Estimates from a network trained on simulations for real and hypothetical materials (not first-principles results):

| formula | space group | case | functional | remark | result |
|---|---|---|---|---|---|
| Sr8Al4TaAs3O24 | Pm-3m | - | ML-HSE06 | - | predicted band gap 3.70 eV |
| a-AsSbS (atomic ratio As:Sb:S = 6:53:41) | - | - | ML-r2SCAN+rVV10 | a learned potential made the glass | formation energy -0.08 eV/atom |
| Ta<sub>7</sub>Na<sub>3</sub>N<sub>12</sub>(101) slab | C2/m, No. 12 | - | ML-r²SCAN | - | surface energy 1.02 J/m² |
| Ca<sub>2</sub>MgO<sub>3</sub>(01-12) slab | P-3m1, No. 164 | - | ML-r²SCAN | - | ionization energy 4.35 eV |
| La0.5Y0.5InO3/SrSnO3 on SrZr0.25Ti0.75O3(001) | - | - | an ML model of a dielectric-dependent hybrid with spin–orbit coupling | this method failed a lab check | hole barrier from the first layer into the second 0.93 eV |
| Lu<sub>2</sub>O<sub>2</sub>CN<sub>2</sub> | C2, No. 5 | - | ML-r²SCAN | - | electron effective mass 0.94 electron masses |
| Cu<sub>3</sub>MgGeTc<sub>3</sub>O<sub>12</sub> | R3, No. 146 | - | ML-r2SCAN+U and HSE06 | - | static dielectric constant 20.0 |
| AlLiO<sub>2</sub> | I-42d, No. 122 | - | ML-r²SCAN | - | predicted band gap 5.89 eV |
| LaZn<sub>4</sub> on top of Si(111) | - | - | ML-r2SCAN with HSE06 band edges | this method failed a lab check | electron barrier 0.41 eV |
| CuLa<sub>2</sub>O<sub>4</sub> | Cmce, No. 64 | calculated at 300 K | ML-r2SCAN+U | - | isotopically pure lattice thermal conductivity 4.4 W/(m K) |
| Hf<sub>3</sub>GeGa<sub>5</sub>(001) slab | P4/mmm, No. 123 | - | ML-PBEsol | - | work function 4.36 eV |
| Hf<sub>2</sub>Cu<sub>2</sub>O<sub>5</sub> | Immm, No. 71 | - | ML-r²SCAN | - | predicted band gap 1.23 eV |